All values below are estimates from a machine-learned model of what the named method would give, not calculations or measurements. Some random noise has been added.

The ML-estimated HSE prediction for the binding energy (positive if they attract) (between neutral defects) of the Mo-Cl pair (Moᵢ–Cl_O) in anatase TiO₂ (I4₁/amd, no. 141) is -0.22 eV.
In ML-estimated r²SCAN, the segregation energy (final minus initial energy as the dopant leaves the semiconductor interior for the best interface site) associated with the Ca/Si(110) heterointerface hosting sulfur on the Si sublattice (remark: an idealized interface) is -2.0 eV.
The ML-estimated r²SCAN result for the relaxed work of separation (impurity left on the energetically preferred surface) of Al<sub>3</sub>Sc(111) deposited over nitrogen at a dose of 9.3e14 cm^-2 on rock salt-structured HfC(001) (remark: not checked against measurements) is about 0.7 J/m2.
According to ML-estimated HSE, the stepwise interstitial binding energy for the hydrogen interstitial added to a monovacancy with three Mg substituted in its first shell in silicon-I (remark: all defects neutral) equals 2.24 eV.
The short answer is that the ML-estimated r²SCAN dopant segregation energy (best interface site relative to the semiconductor interior, negative if the interface is preferred) for Pt<sub>2</sub>Si (ThH2 type) on SiGe(100) with a single ruthenium interstitial at the interface (remark: an idealized interface) is -1.1 eV.
Question: For phosphorus at a site normally held by Si at the interface that Si(100) forms with TaGe<sub>2</sub> (remark: an idealized interface), what is the segregation energy (final minus initial energy as the dopant leaves the semiconductor interior for the best interface site) in ML-estimated r²SCAN? Answer: -1.3 eV.
